{"compound": "Ti2RhAl3", "space_group": "Cmmm", "system": "(131) surface", "method": "an ML model of the study of adsorption in HSE06 (starting from r2SCAN's structures)", "H adsorption energy (HSE06) [eV]": -1.03}
{"compound": "Sc2ZrIn3", "space_group": "P4/mmm", "method": "ML-DFT (r2SCAN)", "predicted E_g [eV]": 0.00}